Surrogate-model predictions for materials that may not exist (not calculations):

ML-hybrid DFT (HSE06) gives ZrCu3SnGeO9 in P1 a high-frequency dielectric constant ε∞ of 4.28.

ML-DFT (r2SCAN) predicts that melt-quenched amorphous B–Si–Ca–O (27.9 at.% B, 7.5 at.% Si, 3.9 at.% Ca and 60.7 at.% O) (remark: a learned potential made the glass) has a low-frequency dielectric constant of 4.61.